Calculated results with some random noise added

We ran approximate HSE06 on the 1NN complex of one Sc atom in place of a host Al atom with Ge substituting for Al in wurtzite AlN and found that its +1/-1 thermodynamic level (from VBM) is 4.86 eV.
When the Mg-on-Hf substitution paired with one Mg atom in place of a host Hf atom at nearest-neighbour distance in monoclinic HfO2 (space group P21/c) is calculated with approximate HSE06 (remark: the host may rearrange around Mg_Hf–Mg_Hf(+1); a lower state of Mg_Hf–Mg_Hf(+1) may be missing; the host may rearrange around Mg_Hf–Mg_Hf(0)), the +1/0 ionization level above the VBM is -0.06 eV.